These notes report only estimates from a machine-learned model of what the named methods would give, not calculations or measurements. Some random noise has been added.

The estimated r2SCAN prediction for the interface segregation energy of H at an interstitial site at the interface of CoSi₂ on Ge(111) (remark: an idealized interface) is -1.3 eV.
For the B_Si–Bi_Si pair in zinc-blende SiGe (an ordered alloy), we find the estimated HSE06 E_b (neutral defects, positive if bound) to be about 1.16 eV.
Entry for the interface between Cu(111) and anti-rutile-type Ti₂N(111) containing F impurities at 1.2e15 cm⁻² (remark: this method has passed no lab check, and failed one on pairs that react): estimated r²SCAN+rVV10 work of separation after relaxation = 0.7 J m⁻².
With exchange and correlation described by estimated HSE06, the stepwise interstitial binding energy for a dopant-vacancy complex of composition Zn2V in Si-I after capturing the Ti_i defect (remark: all defects neutral) is 2.3 eV.
The estimated HSE06 number for the binding energy (positive if they attract) (between neutral defects) of the Ca(Ti)-Fe(i) complex in anatase (TiO2) is about 4.2 eV.
Applied to a nearest-neighbor Fe_i–Fe_Ge pair in α-germanium, estimated HSE06 gives the association energy (> 0 is attractive) for neutral pair from neutral constituents as about 1.52 eV.
Our estimated HSE06 estimate of the Eb for neutral defects (isolated defects minus complex) for the silver–tungsten complex (Ag_Ge–W_i) in α-germanium is 1.5 eV.
The table lists the estimated r²SCAN+rVV10 work of separation after relaxation for the CuPd(110)/rutile-type IrO₂(100) junction incorporating a sheet density of 2.4e14 H atoms per cm² (remark: this method has passed no lab check, and failed one on pairs that react) as 2.30 J m⁻².
With the estimated r2SCAN functional, the segregation energy (dopant energy at the best interface site minus that inside the semiconductor) for In on the Si sublattice at the interface of HfC on SiGe(100) (remark: an idealized interface) works out to -0.5 eV.
For the solute segregation energy (energy with the dopant at its preferred interface site less that with it in the semiconductor) for the Be_Ge substitutional defect at the interface that Ge(100) forms with Pt (fcc) (remark: an idealized interface), the estimated r2SCAN value is about -1.04 eV.
The energy of segregation (dopant at the optimal interface site minus dopant in the semiconductor) obtained with estimated r2SCAN for a single Bi atom replacing Si at the junction of LaGe and Si(100) (remark: an idealized interface) is -1.9 eV.
